These calculated values have been blurred a little, so none is exact

Calculations on La on Hf's site next to interstitial H in HfO2 [Pca21] with approximate HSE06 (remark: the host may rearrange around La_Hf–H_i(+2)) yield a transition level below conduction band (+2/+1) of 6.36 eV. Calculations on C on N's site next to O on N's site in β-Si3N4 [P63/m] with approximate HSE06 yield a binding energy (positive if they attract) (C_N(+1) + O_N(+1) → C_N–O_N(+2)) of -0.17 eV. With approximate HSE06, we obtain for the Ge–Ge complex (GeZr–GeZr) in monoclinic ZrO$_{2}$ a transition level below conduction band (+1/0) of 4.48 eV. With approximate r2SCAN, we obtain for diffusion of interstitial Mg in bulk 2H-WSe$_{2}$ [P6$_{3}$/mmc, no. 194] (q = +2) a migration barrier (within the (0 0 1) plane) of 0.96 eV. With approximate HSE06, we obtain for the B–vacancy complex (BSi–VSi) in diamond cubic Si [Fd$\bar{3}$m, no. 227] a transition level above valence band (0/-1) of 1.35 eV. With approximate HSE06, we obtain for the B–P complex (BC–PSi) in 4H-SiC a binding energy (positive if they attract) (B_C(-1) + P_Si(+1) → B_C–P_Si(0)) of 1.28 eV. Calculations on migration of the Al$_\text{Ti}$–V$_\text{Ti}$ pair in anatase TiO$_{2}$ [I4$_{1}$/amd, no. 141] (q = -5) with approximate r2SCAN (remark: The guest and the vacancy have formal charges of one sign, so they may repel, and be kept together only by the definition) yield a migration barrier (within the (1 0 -1) plane) of 2.93 eV. Calculations on the Ca–vacancy complex (CaAl–VAl) in sapphire (Al$_{2}$O$_{3}$) with approximate HSE06 (remark: Ca_Al–v_Al(0) can rearrange into a lower defect; Ca_Al–v_Al can rearrange into a lower defect; v_Al can rearrange into a lower defect) yield a binding energy (positive if they attract) (between neutral defects) of 1.47 eV. Calculations on the Al–Sc complex (AlZr–ScHf) in ordered Hf$_{0.5}$Zr$_{0.5}$O$_{2}$ [Pc, no. 7] (an ordered alloy) with approximate HSE06 (remark: Al_Zr–Sc_Hf(+2) can rearrange into a lower defect; the host may rearrange around Al_Zr–Sc_Hf(+2); Al_Zr–Sc_Hf can rearrange into a lower defect; the host may rearrange around Al_Zr(+1); the host may rearrange around Sc_Hf(+1)) yield a binding energy (positive if they attract) (Al_Zr(+1) + Sc_Hf(+1) → Al_Zr–Sc_Hf(+2)) of 1 eV. With approximate HSE06, we obtain for the Be–Si complex (BeGa–SiGa) in zinc-blende GaAs [F$\bar{4}$3m, no. 216] a binding energy (positive if they attract) (Be_Ga(-1) + Si_Ga(+1) → Be_Ga–Si_Ga(0)) of 0.36 eV. Calculations on Ca on Ga's site next to Mg on Ga's site in wurtzite GaN [P63mc] with approximate HSE06 yield a binding energy (positive if they attract) (between neutral defects) of 0.34 eV. Calculations on Cl on O's site next to N on O's site in beta-Ga2O3 [C2/m] with approximate HSE06 (remark: Cl_O–N_O(+4) may not be converged) yield a transition level above valence band (+4/+2) of 0.36 eV. With approximate r2SCAN, we obtain for diffusion of interstitial Fe in zinc-blende AlAs [F$\bar{4}$3m, no. 216] (q = 0, unpaired electrons: 2) a migration barrier (in all three dimensions) of 0.53 eV. With approximate HSE06, we obtain for diffusion of interstitial Mn in zinc-blende BN [F$\bar{4}$3m, no. 216] (q = 0, unpaired electrons: 1) (remark: If the spin changes on the way, to 3 unpaired electrons, the barrier in r2SCAN could be as low as 1.60 eV; If the spin changes on the way, to 3 unpaired electrons, the barrier in HSE06 could be as low as 1.38 eV) a migration barrier (in all three dimensions) of 1.52 eV. Calculations on the B–O complex (BSi–ON) in sinoite (Si$_{2}$N$_{2}$O) with approximate HSE06 yield a binding energy (positive if they attract) (between neutral defects) of 5.53 eV.